Within ML-r2SCAN meta-GGA, the ReSi–CdZnTe₂(001) interface is found to have an interface energy of 1.7 J/m². the IrTe₂–Ge(110) interface was studied in ML-r2SCAN meta-GGA, where its interface energy equals 0.5 J/m². the Yb₃Ge₅–AlGaN₂(0001) interface was studied in ML-r2SCAN meta-GGA, where its interface energy equals 1.4 J/m². Within ML-r2SCAN meta-GGA, the Cu₃Se₂–GaN(10-10) interface is found to have an interface energy of 1.4 J/m². the CaMg₂–Si(111) interface was studied in ML-r2SCAN meta-GGA, where its interface energy equals 0.1 J/m². YIn on Ge(001) was studied in ML-r2SCAN meta-GGA, where its interface energy equals -0.6 J/m². the Er₅Si₃–Si(110) interface, with In segregated at the interface was studied in ML-r2SCAN meta-GGA, where its interface energy equals 0.6 J/m². Within ML-r2SCAN meta-GGA, VZn3 on diamond(111) is found to have an interface energy of 3.3 J/m². Within ML-r2SCAN meta-GGA, the MgGa₂–Si(111) interface is found to have an interface energy of 0.6 J/m². Within ML-r2SCAN meta-GGA, the AgZn–Ge(110) interface is found to have an interface energy of 0.8 J/m². NbRh3 on Ge(111) was studied in ML-r2SCAN meta-GGA, where its interface energy equals 0.3 J/m². Within ML-r2SCAN meta-GGA, the Zr₂Ag–AlGaN₂(0001) interface is found to have an interface energy of -0.4 J/m². the MoB–3C-SiC(001) interface was studied in ML-r2SCAN meta-GGA, where its interface energy equals 2.2 J/m². Within ML-r2SCAN meta-GGA, Pt3Si on InGaAs2(110) is found to have an interface energy of 0.4 J/m². Within ML-r2SCAN meta-GGA, the In–N-terminated diamond(001) interface is found to have an interface energy of 3.4 J/m². the Nb₅Si₃–GaN(10-10) interface was studied in ML-r2SCAN meta-GGA, where its interface energy equals 1.9 J/m².